Machine-learning estimates, not calculations

Task: estimate the surrogate r2SCAN+rVV10 result for Pm-3m TiIr3(100) on Pm-3n Nb3Sn(100).
Answer: work of separation per unit area 5.36 J m⁻²

Q: What does surrogate r2SCAN+rVV10 give for P-3m1 CaMg2As2(0001) on P63/m Si3N4(0001)?
A: The work of separation per unit area is 2.41 J m⁻².

Task: estimate the surrogate r2SCAN+rVV10 result for t-ZrO₂(001) with a Sn(110) overlayer (remark: this method failed a lab check: work of separation).
Answer: work of separation per unit area 0.46 J m⁻²

Q: What does surrogate r2SCAN+rVV10 give for BaGeF₆(11-20) with a HoN(100) overlayer?
A: The work of separation per unit area is 0.8 J m⁻².